Q: What does ML-r²SCAN give for a crystalline NiW gate on a-HfO2, with 4.5 interfacial O atoms per nm² (remark: a learned potential made the glass)?
A: The unrelaxed work of separation is 3.0 J/m².

Q: What does ML-r²SCAN give for a crystalline Hf3YC4 gate on a-Al2O3 (remark: a learned potential made the glass)?
A: The unrelaxed work of separation is 3.6 J/m².

Task: estimate the ML-r²SCAN result for a largely disordered SrZr gate on a-ZrO2 (remark: a learned potential made the glass).
Answer: unrelaxed work of separation 3.9 J/m²

Q: What does ML-r²SCAN give for Al3Cd on amorphous Al2O3 (remark: a learned potential made the glass)?
A: The unrelaxed work of separation is 1.4 J/m².

Q: What does ML-r²SCAN give for a Ga3Al gate on a-HfO2 (remark: a learned potential made the glass)?
A: The unrelaxed work of separation is 1.5 J/m².

Q: What does ML-r²SCAN give for largely disordered AgOs on amorphous ZrO2 (remark: a learned potential made the glass)?
A: The unrelaxed work of separation is 1.1 J/m².

Task: estimate the ML-r²SCAN result for an Al3Au gate on a-Al2O3 (remark: a learned potential made the glass).
Answer: unrelaxed work of separation 1.8 J/m²

Q: What does ML-r²SCAN give for a crystalline OsNi gate on a-HfSiO4 (remark: a learned potential made the glass)?
A: The unrelaxed work of separation is 1.0 J/m².

Task: estimate the ML-r²SCAN result for an AlTa gate on a-ZrO2, with 2 interfacial O atoms per nm² (remark: a learned potential made the glass).
Answer: unrelaxed work of separation 3.1 J/m²

Q: What does ML-r²SCAN give for W3Cu on amorphous ZrO2 (remark: a learned potential made the glass)?
A: The unrelaxed work of separation is 2.5 J/m².

Q: What does ML-r²SCAN give for a crystalline Ta3Ir gate on a-HfO2, with 2 interfacial O atoms per nm² (remark: a learned potential made the glass)?
A: The unrelaxed work of separation is 3.7 J/m².

Q: What does ML-r²SCAN give for AlIn on amorphous ZrO2 (remark: a learned potential made the glass)?
A: The unrelaxed work of separation is 1.4 J/m².

Task: estimate the ML-r²SCAN result for crystalline Hf3PtC4 on amorphous ZrO2 with 4.5 O/nm² between them (remark: a learned potential made the glass).
Answer: unrelaxed work of separation 4.0 J/m²

Task: estimate the ML-r²SCAN result for a Ca3Y gate on a-SiO2 (remark: a learned potential made the glass).
Answer: unrelaxed work of separation 3.4 J/m²

Task: estimate the ML-r²SCAN result for a Fe3Ta gate on a-HfO2 (remark: a learned potential made the glass).
Answer: unrelaxed work of separation 2.9 J/m²

Task: estimate the ML-r²SCAN result for a largely disordered Y3Rh gate on a-ZrO2 (remark: a learned potential made the glass).
Answer: unrelaxed work of separation 4.7 J/m²